a-GeSiSe (atomic ratio Ge:Si:Se = 26:11:63) / ML-r2SCAN with HSE06's shift (remark: a learned potential made the glass; this method failed a lab check) / estimated Tauc bandgap Eg 1.57 eV
amorphous Ca42Hf29La29 oxide / ML-r2SCAN with HSE06's shift (remark: a learned potential made the glass; this method failed a lab check) / estimated Tauc bandgap Eg 5.23 eV
a-Al–Hf–Nb–Y–O (11 at.% Al, 11 at.% Hf, 8.6 at.% Nb, 3.8 at.% Y and 65.6 at.% O) / ML-r2SCAN with HSE06's shift (remark: a learned potential made the glass; this method failed a lab check) / estimated Tauc bandgap Eg 4.45 eV
a-Si–Al–La–O–N (31.6 at.% Si, 4.7 at.% Al, 3.2 at.% La, 31.5 at.% O and 29 at.% N) / ML-r2SCAN with HSE06's shift (remark: a learned potential made the glass; this method failed a lab check) / estimated Tauc bandgap Eg 5.06 eV
a-Zr–Y–O (21.7 at.% Zr, 13.9 at.% Y and 64.3 at.% O) / ML-r2SCAN with HSE06's shift (remark: a learned potential made the glass; this method failed a lab check) / estimated Tauc bandgap Eg 5.20 eV
a-Ge–Si–In–Zn–O (23.1 at.% Ge, 4.9 at.% Si, 4.2 at.% In, 2.8 at.% Zn and 65 at.% O) / ML-r2SCAN with HSE06's shift (remark: a learned potential made the glass; this method failed a lab check) / estimated Tauc bandgap Eg 4.10 eV
amorphous Si41S59 / ML-r2SCAN with HSE06's shift (remark: a learned potential made the glass; this method failed a lab check) / estimated Tauc bandgap Eg 2.92 eV
a-Ti–Y–O (24.9 at.% Ti, 10.2 at.% Y and 65 at.% O) / ML-r2SCAN with HSE06's shift (remark: a learned potential made the glass; this method failed a lab check) / estimated Tauc bandgap Eg 4.20 eV
amorphous Se36S64 / ML-r2SCAN with HSE06's shift (remark: a learned potential made the glass; this method failed a lab check) / estimated Tauc bandgap Eg 2.02 eV
a-Nb–Ta–Ba–O (19.9 at.% Nb, 7.6 at.% Ta, 1.8 at.% Ba and 70.7 at.% O) / ML-r2SCAN with HSE06's shift (remark: a learned potential made the glass; this method failed a lab check) / estimated Tauc bandgap Eg 4.23 eV
a-InGeSe (atomic ratio In:Ge:Se = 42:35:23) / ML-r2SCAN with HSE06's shift (remark: a learned potential made the glass; this method failed a lab check) / estimated Tauc bandgap Eg 0.27 eV
a-GeSbTeSe (atomic ratio Ge:Sb:Te:Se = 2:61:9:28) / ML-r2SCAN with HSE06's shift (remark: a learned potential made the glass; this method failed a lab check) / estimated Tauc bandgap Eg 0.43 eV
a-Al–Hf–La–Ta–O (33.5 at.% Al, 2.3 at.% Hf, 1.6 at.% La, 1.6 at.% Ta and 61.1 at.% O) / ML-r2SCAN with HSE06's shift (remark: a learned potential made the glass; this method failed a lab check) / estimated Tauc bandgap Eg 5.74 eV
amorphous Ge24Te36P36S4 / ML-r2SCAN with HSE06's shift (remark: a learned potential made the glass; this method failed a lab check) / estimated Tauc bandgap Eg 0.53 eV
amorphous La31Sb14S29Se26 / ML-r2SCAN with HSE06's shift (remark: a learned potential made the glass; this method failed a lab check) / estimated Tauc bandgap Eg 1.91 eV
a-Hf–Ti–Ge–O (14.7 at.% Hf, 11.3 at.% Ti, 7.3 at.% Ge and 66.7 at.% O) / ML-r2SCAN with HSE06's shift (remark: a learned potential made the glass; this method failed a lab check) / estimated Tauc bandgap Eg 4.35 eV